Estimated by a model fitted to DFT

Compound & Functional & Remark & Separation work [J/m^2] \\
\hline
R-3m Sb(0001) on P63/mmc LaSeF(0001) & ML-predicted r2SCAN+rVV10 & this method failed a lab check: work of separation & 0.41 \\
Pnma ZrPtGe(101) on top of P4/nmm lanthanum oxychloride (001) & ML-predicted r2SCAN+rVV10 & this method failed a lab check: work of separation & 0.62 \\
I4/mcm ditantalum boride (101) on top of P63/mmc tungsten disulfide (0001) & ML-predicted r2SCAN+rVV10 & this method failed a lab check: work of separation & 1.48 \\
I4/mcm cobalt distannide (110) on top of Cmcm scandium monosilicide (111) & ML-predicted r2SCAN+rVV10 & - & 1.67 \\
R-3m PtCoO2(0001) on top of R-3m bismuth(0001) & ML-predicted r2SCAN+rVV10 & - & 2.48 \\
F-43m yttrium platinum antimonide (110) on top of P-43m copper tantalum sulfide (110) & ML-predicted r2SCAN+rVV10 & - & 1.16 \\
Cmcm zirconium digermanide (010) on top of P4/nmm lanthanum copper oxysulfide (101) & ML-predicted r2SCAN+rVV10 & this method failed a lab check: work of separation & 1.76 \\
P6/mmm hafnium diboride (0001) on top of P63/mmc titanium silicon carbide (0001) & ML-predicted r2SCAN+rVV10 & - & 8.36 \\
P63/mmc Ti3AlC2(0001) on P312 SrGeTeO6(11-20) & ML-predicted r2SCAN+rVV10 & this method failed a lab check: work of separation & 5.38 \\
Fd-3m LiZn(100) on I-43m Ca4Al6O13(100) & ML-predicted r2SCAN+rVV10 & this method failed a lab check: work of separation & 1.19 \\
P6/mmm TiB2(0001) on P42/mnm MgF2(101) & ML-predicted r2SCAN+rVV10 & this method failed a lab check: work of separation & 1.55 \\
P-4m2 HgCdTe2(112) [zincblende (110)] on top of I-42m Cu2HgGeS4(110) & ML-predicted r2SCAN+rVV10 & - & 0.42 \\